Calculated results with some random noise added

HfZrO4 in Pc, first-neighbour pair formed by substitutional Ta on the Hf site and an empty O lattice site, an ordered alloy / approximate HSE06 / E_B (neutral): 0.31 eV
polar orthorhombic HfO2, Sr_Hf-Ta_Hf complex / approximate HSE06 (remark: Sr_Hf–Ta_Hf(-7) may not be converged; some electrons of Sr_Hf–Ta_Hf(-7) may be the host's own; some electrons of Ta_Hf(-5) may be the host's own; Ta_Hf(-5) may not be converged) / binding energy (attraction positive) for Sr_Hf(-2) + Ta_Hf(-5) → Sr_Hf–Ta_Hf(-7): -1.33 eV